formula; theory; remark; work of separation per unit area [J/m²]
film of NbSb2 (20-1) (C2/m) on Nd2O3 (0001) (P-3m1); ML-r2SCAN+rVV10; this method failed a lab check; 0.70